R$\bar{3}$m RbPrSe$_{2}$(0001) covered by Cmcm CaPtO$_{3}$(110) was studied in ML-r²SCAN+rVV10 with HSE06 band edges (remark: 4f levels left out), where its VBM of CaPtO$_{3}$ relative to RbPrSe$_{2}$ equals -0.58 eV. Within ML-r²SCAN+rVV10 with HSE06 band edges, I$\bar{4}$2d CuInS$_{2}$(101) covered by P4bm Ba$_{2}$TiSi$_{2}$O$_{8}$(100), coincidence cell 2 is found to have a VBM of Ba$_{2}$TiSi$_{2}$O$_{8}$ relative to CuInS$_{2}$ of -3.39 eV. Pnma BaAg$_{2}$O$_{2}$(100) covered by F$\bar{4}$3m CdTe(110) was studied in ML-r²SCAN+rVV10 with HSE06 band edges, where its VBM of CdTe relative to BaAg$_{2}$O$_{2}$ equals 0.51 eV. Within ML-r²SCAN+rVV10 with HSE06 band edges, Fm-3m HfO2(111) on P-3m1 MgO2H2(0001) is found to have a VBM of HfO$_{2}$ relative to MgO$_{2}$H$_{2}$ of -1.78 eV. Within ML-r²SCAN+rVV10 with HSE06 band edges, Pm$\bar{3}$m BaSnO$_{3}$(110) covered by Fm$\bar{3}$m LiH(100) is found to have a VBM of LiH relative to BaSnO$_{3}$ of 2.03 eV. Within ML-r²SCAN+rVV10 with HSE06 band edges, lanthanum oxyfluoride (001) covered by cesium hexachloroplatinate (111) is found to have a VBM of Cs$_{2}$PtCl$_{6}$ relative to LaOF of -1.04 eV. I$\bar{4}$2m Cu$_{2}$CdGeSe$_{4}$(001) covered by Fm$\bar{3}$m BaO(100) was studied in ML-r²SCAN+rVV10 with HSE06 band edges, where its VBM of BaO relative to Cu$_{2}$CdGeSe$_{4}$ equals -0.90 eV. Within ML-r²SCAN+rVV10 with HSE06 band edges, P6$_{3}$/mmc BaAgSb(10$\bar{1}$0) covered by C2/c CaAl$_{4}$O$_{7}$(100) is found to have a VBM of CaAl$_{4}$O$_{7}$ relative to BaAgSb of -4.48 eV. Within ML-r²SCAN+rVV10 with HSE06 band edges, R$\bar{3}$ Y$_{6}$WO$_{12}$(11$\bar{2}$0) covered by Fd$\bar{3}$m Ge(110), coincidence cell 4 is found to have a VBM of Ge relative to Y$_{6}$WO$_{12}$ of 2.71 eV. Within ML-r²SCAN+rVV10 with HSE06 band edges, I222 Ag$_{2}$BaSnS$_{4}$(001) covered by P2$_{1}$/m ZrSe$_{3}$(001) is found to have a VBM of ZrSe$_{3}$ relative to Ag$_{2}$BaSnS$_{4}$ of -0.55 eV. P42/mnm SnO2(100) on Fm-3m Rb2Se(111) was studied in ML-r²SCAN+rVV10 with HSE06 band edges, where its VBM of SnO$_{2}$ relative to Rb$_{2}$Se equals -3.05 eV. Within ML-r²SCAN+rVV10 with HSE06 band edges, P4$_{2}$/nmc ZrO$_{2}$(001) covered by Fm$\bar{3}$m Ar(100) is found to have a VBM of Ar relative to ZrO$_{2}$ of -2.33 eV. P2/c ScNbO$_{4}$(110) covered by C2/m Al$_{2}$O$_{3}$(100), coincidence cell 4 was studied in ML-r²SCAN+rVV10 with HSE06 band edges, where its VBM of Al$_{2}$O$_{3}$ relative to ScNbO$_{4}$ equals 0.32 eV. Within ML-r²SCAN+rVV10 with HSE06 band edges, P4$_{2}$/mmc PtS(001) covered by Pmc2$_{1}$ AlInN$_{2}$(010) [wurtzite (10-10)], coincidence cell 2 is found to have a VBM of AlInN$_{2}$ relative to PtS of -0.70 eV. P2$_{1}$/c TaON(100) covered by P$\bar{3}$m1 Pr$_{2}$O$_{2}$S(0001) was studied in ML-r²SCAN+rVV10 with HSE06 band edges (remark: 4f levels left out), where its VBM of Pr$_{2}$O$_{2}$S relative to TaON equals 0.33 eV. Within ML-r²SCAN+rVV10 with HSE06 band edges, Pbca HfO$_{2}$(010) covered by I$\bar{4}$2d AgAlS$_{2}$(101) is found to have a VBM of AgAlS$_{2}$ relative to HfO$_{2}$ of 2.89 eV.